Values estimated by a neural network for possibly hypothetical materials (not first-principles results)

ML-r2SCAN+rVV10 with HSE06 band edges predicts that TiCoSb(110) deposited on Ba₂ZrO₄(001) has an Ev(TiCoSb) - Ev(Ba₂ZrO₄) of 3.14 eV.
ML-r2SCAN+rVV10 with HSE06 band edges gives AlInN₂(100) [wurtzite (11-20)] deposited on InS(010) an Ev(AlInN₂) - Ev(InS) of -1.09 eV.
ML-r2SCAN+rVV10 with HSE06 band edges predicts that ZnAl₂S₄(110) deposited on cubic GeTe(100) has an Ev(ZnAl₂S₄) - Ev(GeTe) of -2.58 eV.
ML-r2SCAN+rVV10 with HSE06 band edges gives ScAl₃N₄(010) [wurtzite (11-20)] deposited on Sr₃SiO(010), fit 3 an Ev(ScAl₃N₄) - Ev(Sr₃SiO) of -3.28 eV.
ML-r2SCAN+rVV10 with HSE06 band edges gives InSb(110) deposited on PtP₂(110) an Ev(InSb) - Ev(PtP₂) of 0.39 eV.
ML-r2SCAN+rVV10 with HSE06 band edges gives BeF₂(101̄0) deposited on CaS(100) an Ev(BeF₂) - Ev(CaS) of -5.34 eV.
ML-r2SCAN+rVV10 with HSE06 band edges gives F-43m YPtSb(110) on I-42d CuBSe2(101) an Ev(YPtSb) - Ev(CuBSe₂) of 0.97 eV.
ML-r2SCAN+rVV10 with HSE06 band edges predicts that Fd-3m Si(100) on C2/c BiVO4(010) has an Ev(Si) - Ev(BiVO₄) of 2.31 eV.
ML-r2SCAN+rVV10 with HSE06 band edges predicts that P4/mmm TlAlF4(001) on Pm-3m BaSnO3(110) has an Ev(TlAlF₄) - Ev(BaSnO₃) of 0.28 eV.
ML-r2SCAN+rVV10 with HSE06 band edges gives BaO(100) deposited on PbZrO₃(001) an Ev(BaO) - Ev(PbZrO₃) of -0.10 eV.
ML-r2SCAN+rVV10 with HSE06 band edges predicts that F-43m AlAs(110) on R-3m Al4C3(0001), fit 2 has an Ev(AlAs) - Ev(Al₄C₃) of -0.25 eV.
ML-r2SCAN+rVV10 with HSE06 band edges gives P42/mnm SnO2(110) on I-42d MgGeAs2(100) an Ev(SnO₂) - Ev(MgGeAs₂) of -2.85 eV.
ML-r2SCAN+rVV10 with HSE06 band edges gives GeS(001) deposited on BaO(100) an Ev(GeS) - Ev(BaO) of 0.89 eV.
ML-r2SCAN+rVV10 with HSE06 band edges predicts that RbDyO₂(101̄4) deposited on Cs₂SnCl₆(110) (remark: 4f levels left out) has an Ev(RbDyO₂) - Ev(Cs₂SnCl₆) of 2.85 eV.
ML-r2SCAN+rVV10 with HSE06 band edges predicts that KTaO₃(110) deposited on BaSe₃(001), fit 2 has an Ev(KTaO₃) - Ev(BaSe₃) of -1.75 eV.
ML-r2SCAN+rVV10 with HSE06 band edges gives ZnSe(110) deposited on hexagonal MoTe₂(0001), fit 2 an Ev(ZnSe) - Ev(MoTe₂) of -1.01 eV.
ML-r2SCAN+rVV10 with HSE06 band edges predicts that tetragonal BaTiO₃(100) deposited on Ba₂HfS₄(001) has an Ev(BaTiO₃) - Ev(Ba₂HfS₄) of -1.54 eV.
ML-r2SCAN+rVV10 with HSE06 band edges predicts that P-3m1 Ge2Sb2Te5(0001) on Fm-3m PbS(110) has an Ev(Ge₂Sb₂Te₅) - Ev(PbS) of -0.07 eV.
ML-r2SCAN+rVV10 with HSE06 band edges predicts that MgAl₂C₂(101̄1) deposited on YVO₄(110) has an Ev(MgAl₂C₂) - Ev(YVO₄) of 3.85 eV.
ML-r2SCAN+rVV10 with HSE06 band edges predicts that KCl(100) deposited on Ta₃N₅(001) has an Ev(KCl) - Ev(Ta₃N₅) of -2.75 eV.
ML-r2SCAN+rVV10 with HSE06 band edges gives Fm-3m RbCl(110) on Pm-3m K3AuO(100), fit 2 an Ev(RbCl) - Ev(K₃AuO) of -4.31 eV.
ML-r2SCAN+rVV10 with HSE06 band edges predicts that LiCl(100) deposited on AgAlO₂(101̄0) has an Ev(LiCl) - Ev(AgAlO₂) of -1.18 eV.
ML-r2SCAN+rVV10 with HSE06 band edges predicts that CaMg₂Bi₂(0001) deposited on orthorhombic As(010) has an Ev(CaMg₂Bi₂) - Ev(As) of 0.82 eV.
ML-r2SCAN+rVV10 with HSE06 band edges gives R-3m BaSiF6(11-20) on I-42d CuGaSe2(101) an Ev(BaSiF₆) - Ev(CuGaSe₂) of -5.32 eV.
ML-r2SCAN+rVV10 with HSE06 band edges predicts that LaNbO₄(010) deposited on Ho₂O₂Se(011̄1) (remark: 4f levels left out) has an Ev(LaNbO₄) - Ev(Ho₂O₂Se) of -2.93 eV.
ML-r2SCAN+rVV10 with HSE06 band edges gives CaO(100) deposited on ZnSnF₆(011̄2) an Ev(CaO) - Ev(ZnSnF₆) of 5.43 eV.
ML-r2SCAN+rVV10 with HSE06 band edges gives P42/mnm CoF2(100) on Pnma GdGaO3(100) (remark: 4f levels left out) an Ev(CoF₂) - Ev(GdGaO₃) of 0.95 eV.
ML-r2SCAN+rVV10 with HSE06 band edges gives KBr(100) deposited on RbHoSe₂(0001) (remark: 4f levels left out) an Ev(KBr) - Ev(RbHoSe₂) of -3.79 eV.
ML-r2SCAN+rVV10 with HSE06 band edges gives YNiSb(100) deposited on CaTe(100) an Ev(YNiSb) - Ev(CaTe) of 1.50 eV.
ML-r2SCAN+rVV10 with HSE06 band edges gives R-3m Ba2NF(10-11) on Fd-3m Gd2Ti2O7(100) (remark: 4f levels left out) an Ev(Ba₂NF) - Ev(Gd₂Ti₂O₇) of 2.70 eV.
ML-r2SCAN+rVV10 with HSE06 band edges gives Pnnm OsAs2(010) on P42/mnm MgF2(110) an Ev(OsAs₂) - Ev(MgF₂) of 5.38 eV.
ML-r2SCAN+rVV10 with HSE06 band edges predicts that F-43m BeTe(111)B on Fd-3m Si(100), fit 2 has an Ev(BeTe) - Ev(Si) of -0.46 eV.